Predictions of a model fitted to DFT for real and hypothetical materials (not calculations)

Task: estimate the ML model of the study of adsorption in HSE06 (starting from r2SCAN+rVV10's structures) result for the (001) surface of Na2AgGe2 (space group I41/amd).
Answer: adsorption energy of COOH by HSE06 -0.7 eV